For the model, Ca₀.₉₈Fe₄Y₁₂.₀₄Ce₀.₀₄ gets an ML-estimated phonon thermal conductivity of 2.1 W/(m K). Here, ZnV₀.₅Cr₄.₅S₈ has an ML-estimated phonon thermal conductivity of 4.86 W/(m K).